Estimates for ideal, clean interfaces

Crystal & Method & Remark & Work of separation [J/m²] \\
\hline
TiGe$_{2}$(111)/SiO$_{2}$(110) [I$\bar{4}$2d] interface & estimated r2SCAN+rVV10 & this method failed a lab check: work of separation & 1.4 \\
Pd$_{2}$Ge(10$\bar{1}$0)/tetragonal MoO$_{2}$(001) interface & estimated r2SCAN+rVV10 & - & 1.8 \\